# Machine-learning estimates for real and hypothetical materials (not simulated directly)

CaPm2SnN (space group P4/mmm) by ML-r2SCAN+rVV10 → modulus of elasticity in shear 60 GPa
Na4AlCr3O8 (space group Cmcm), Cr and Al on each other's sites, charge: 0 by ML-r2SCAN+U → formation energy of a pair of neighbouring anti-site defects 0.69 eV
BaCu2Se3 (space group Cmmm) by ML-r2SCAN+rVV10 → bulk modulus K 50.3 GPa
bilayer CuTe by ML-r2SCAN+rVV10 (remark: this method failed a lab check) → separation work 0.344 J/m2
Ba2NaSr2LiNi6O12 (space group C2/m), (001) surface by ML-r2SCAN+U → ionization energy 2.79 eV
Rb3Na3Sr3B2Se9 (space group Cmmm) by ML-r2SCAN+rVV10 → hole effective mass 1.97 m₀
amorphous Te19Sn24Si22Se35 by an ML model of a learned potential → density (d) 4.50 g/cc
GaN–a-Ta0.6Sn0.4O2.3 interface by ML-r2SCAN with hybrid band edges (remark: a learned potential made the glass; this method failed a lab check) → conduction band offset of Ta0.6Sn0.4O2.3 with respect to GaN 0.64 eV
CuGaP2S6 (space group C2) by ML-r2SCAN+rVV10 → hole effective mass 1.31 m₀
interface of β-Bi2O3 with β-(AlxIn1−x)2O3 (x = 0.75) (substrate: β-AlGaO3(−201)) by an ML model of a dielectric-dependent hybrid+SOC (remark: this method failed a lab check) → valence band offset of β-Bi2O3 with respect to β-Al1.5In0.5O3 1.30 eV
Ba4GeO3 (space group Cmcm), O(i) migration, path: the easiest by ML-r2SCAN on a learned potential's paths → activation energy for migration 0.69 eV
Se-Te-Sb-As glass (34 at.% Te, 21 at.% Sb and 10 at.% As, balance Se) by an ML model of a learned potential → density (d) 5.34 g/cc
non-crystalline Co-Fe-Zr-Si (39 at.% Fe, 9 at.% Zr and 7 at.% Si, balance Co) by ML-DFT-r2SCAN (remark: a learned potential made the glass) → formation energy -0.04 eV per atom
PrLa2 (space group Fd-3m), (110) surface by ML-RPBE → E_ads of CH3 (RPBE) 0.26 eV
MnInGaAlO6 (space group P3m1) by ML-r2SCAN and PBEsol+U → total (electronic + ionic) dielectric constant 14.1
BaY2ZrTe6 (space group P-31m), Ba migration by the interstitial mechanism, charge: 3, path: the easiest by ML-HSE06 on a learned potential's paths → activation energy for migration 1.05 eV
cesium hexabromotungstate(V) (CsWBr6) (space group R3m) by ML-r2SCAN+U+rVV10 → hole effective mass 4.0 m₀
Zr2TiO6 (space group Pbcn), (010) surface by ML-r2SCAN+rVV10 → ionization energy 7.60 eV
V4SbPO11F6 (space group R-3m) by ML-r2SCAN+U (remark: without LO-TO splitting) → highest Γ-point phonon frequency 1111 cm-1
AgCu3O2 (space group Ibam) by ML-r2SCAN+U → hole effective mass 1.17 m₀
SnO(001) grown on BaMgF4(010) by ML-r2SCAN+rVV10 (remark: this method failed a lab check) → interface separation energy 0.26 J/m2
CrCl2OF2 (space group I41/amd) by ML-r2SCAN+rVV10 → modulus of elasticity in shear 9.5 GPa
a-HfSiO4–Pt3Re interface by ML-DFT-r2SCAN (remark: a learned potential made the glass) → work of adhesion W_ad for rigid separation 0.84 J/m2
Cmcm CaSO4(100) on Fm-3m ThN(111) by ML-r2SCAN+rVV10 (remark: this method failed a lab check) → interface separation energy 1.35 J/m2